As₃Fe₁₂Zn (P4/mmm, tetragonal) / ML-DFT (r2SCAN) / E-modulus: 138 GPa
In₃O₂Sc₇ (I4/mmm, tetragonal) / ML-r2SCAN+rVV10 / E-modulus: 137 GPa
InYZn (P6₃mc, hexagonal) / ML-DFT (r2SCAN) / E-modulus: 131 GPa
MoN₅Zr₃ (Cm, monoclinic) / ML-DFT (r2SCAN) / E-modulus: 329 GPa
Al₆GaIn₂O₁₈Sc₃ (P1̄, triclinic) / ML-r2SCAN+U / E-modulus: 239 GPa
CHf₃NSn₂ (P2₁/m, monoclinic) / ML-DFT (r2SCAN) / E-modulus: 163 GPa
O₉Si₄Tl₂ (P1̄, triclinic) / ML-r2SCAN+rVV10 / E-modulus: 57 GPa
B₆Sc₄Zn (Cmmm, orthorhombic) / ML-DFT (PBEsol) / E-modulus: 308 GPa